# Learned estimates of DFT results

crystalline NbTaC2 on amorphous HfO2 was studied in ML-r²SCAN (remark: a learned potential made the glass; this method failed a lab check), where its effective work function equals 4.0 eV.

Within ML-HSE06, a-Ga₀.₉₁Sr₀.₀₉O₀.₉₀₂N₀.₃₆₉ (remark: a learned potential made the glass) is found to have an estimated gap with tail states of 3.2 eV.